Properties predicted by machine learning for real and hypothetical materials.

formula & symmetry & system & functional & remark & result \\
\hline
NiNb2O6 & P21/c & (110) surface & ML-r²SCAN+U+rVV10 & - & ionization energy 7.5 eV \\
amorphous Sn42Ga35In13Zn10 oxide & - & - & ML-r²SCAN+rVV10 & a learned potential made the glass & Young's modulus 123 GPa \\
Ba$_{0.5}$Pb$_{0.5}$Ti$_{0.75}$Ge$_{0.25}$O$_3$/KTaO$_3$ heterojunction, pseudomorphic on KTaO$_3$(001) & - & - & an ML model of a dielectric-dependent hybrid + spin-orbit coupling & this method failed a lab check & electron barrier from the first layer into the second 0.2 eV \\
MgCa2N2 & P-3m1 & at 300 K & ML-r2SCAN meta-GGA & - & isotopically pure lattice thermal conductivity 6 W/(m K) \\
Sn & I4$_1$/amd & dilute Mn impurity & ML-r2SCAN meta-GGA & - & heat of solution from its element 0.5 eV \\
NiIrCuGe & F-43m & (211) surface plane & ML-r2SCAN meta-GGA & - & work function 4.8 eV \\
Dy$_3$BiO$_3$ & C2/m & $\mathrm{Bi_{Dy}}$ & ML-r²SCAN with HSE06 band edges & further charges may be stable; 4f levels left out & transition level above valence band (0/-1) 0.1 eV \\
MgBeSiO$_4$ & P2$_1$/c & - & ML-r²SCAN, averaged at 300 K, over all directions & - & mean hole mass 4 mₑ \\
Ge & P63/mmc & Co on Ge's site & ML-r²SCAN with HSE06 band edges & further charges may be stable & transition level above valence band (0/-1) 0.1 eV \\
amorphous Si$_{0.53}$Al$_{0.47}$O$_{0.56}$N$_{0.8}$ & - & - & ML-r2SCAN meta-GGA & a learned potential made the glass & static dielectric constant 9 \\
Cs$_4$SiTe$_4$ & P-43n & (211) surface plane & ML-r2SCAN meta-GGA & - & adsorption energy of NH3 by r2SCAN -0.8 eV \\
Ta$_8$Mn$_6$C$_3$ & Imm2 & - & ML-r2SCAN meta-GGA & - & mean linear thermal expansion at 300 K 7 ppm/K \\
β-Al$_{0.5}$In$_{0.5}$GaO$_3$/β-(Al$_{0.375}$Ga$_{0.625}$)$_2$O$_3$ heterojunction, pseudomorphic on β-Al$_{1.25}$In$_{0.25}$Ga$_{0.5}$O$_3$(010) & - & - & an ML model of a dielectric-dependent hybrid + spin-orbit coupling & this method failed a lab check & hole barrier from the first layer into the second 0.2 eV \\
amorphous Si$_{28}$Sb$_6$Te$_{66}$ (at.%) & - & - & ML-r²SCAN+D3 & a learned potential made the glass & formation energy 0.0 eV/atom \\
Fm-3m Mg2Ge(111) on C2/c CaAl4O7(100) & - & - & ML-r²SCAN+rVV10 & this method failed a lab check & work of separation 1.0 J/m² \\
Sc$_4$PdRu$_5$Rh$_7$ & C2/m & - & ML-r2SCAN meta-GGA & - & plasma frequency 3.8 eV \\
crystalline Cd$_3$W on a-HfO$_2$ & - & - & ML-r2SCAN meta-GGA & a learned potential made the glass & unrelaxed work of separation 1.2 J/m² \\
CrV$_3$Se$_6$ & P-1 & (001) surface plane & ML-DFT (PBEsol) & - & surface energy 0.4 J/m² \\
K$_3$Sn & I4/mmm & (211) surface plane & ML-r2SCAN meta-GGA & - & work function 2.0 eV \\
Bi(0001) on Si-ended La2SiO5(010) (X1 oxyorthosilicate structure) & - & - & ML-r²SCAN+rVV10 with HSE06 band edges & - & electron barrier 2.6 eV \\
amorphous SiO2/HfO2 with an oxide layer of 75% Ca and 25% Tm & - & - & ML-r2SCAN meta-GGA & a learned potential made the glass; this method failed a lab check; the HfO2 is largely crystalline & threshold shift -0.74 V \\
Li$_3$LuBr$_6$ & C2 & - & ML-r²SCAN and r²SCAN+rVV10 & - & static dielectric constant 10 \\
V$_2$Zn$_{12}$CoCu$_{10}$Ni$_8$ & Cm & - & ML-r2SCAN meta-GGA & - & bulk modulus 157 GPa \\
Zn2SnO4 & I-42d & (110) surface & ML-r2SCAN meta-GGA & - & ionization energy 7.2 eV \\
AgBi$_2$InS$_5$ & Cmc2$_1$ & $\mathrm{H_{S}}$, in the growth that favours it most & ML-r²SCAN with HSE06 band edges & further charges may be stable & formation energy with Fermi level in mid gap 1.3 eV \\
bilayer of VLiP$_2$S$_6$ & - & - & ML-r²SCAN+rVV10 & this method failed a lab check & work of separation 0.24 J/m² \\
NbTcO6 & P21/m & - & ML-DD-r²SCANH with spin-orbit coupling & - & predicted band gap 3.1 eV \\
SiGe(001) with a VB$_2$ overlayer & - & - & ML-r2SCAN meta-GGA & - & interface energy 1.8 J/m² \\
β-Ga$_2$O$_3$(100) with a Pt$_2$Ge overlayer & - & - & ML-r2SCAN meta-GGA & - & interface energy 1.5 J/m² \\
Hf$_3$ThGe$_2$As$_8$ & P4mm & - & ML-r2SCAN meta-GGA & - & formation energy -0.7 eV per atom \\
Y0.5Bi0.5ScO3/KTa0.5Sb0.5O3 on BiAl0.75Sc0.25O3(001) & - & - & an ML model of a dielectric-dependent hybrid + spin-orbit coupling & this method failed a lab check & hole barrier from the first layer into the second 1.7 eV \\
amorphous Sn87Al13 oxide & - & - & ML-r²SCAN with HSE06's shift & a learned potential made the glass; this method failed a lab check & predicted Tauc gap 2.3 eV \\